| crystal | symmetry | method | heat of formation [eV per atom] |
|---|---|---|---|
| scandium manganese silicide Sc₂MnSi₂ | C2/m, monoclinic | ML-DFT (PBEsol) | -0.72 |
| cadmium nitride CdN₂ | Pa3̄, cubic | ML-r²SCAN+rVV10 | 0.26 |
| In2BiZrTe6 | R3m | ML-r²SCAN+rVV10 | -0.49 |
| Cs₃Ir₂Au₃ intermetallic | Cc, monoclinic | ML-DFT (r2SCAN) | -0.06 |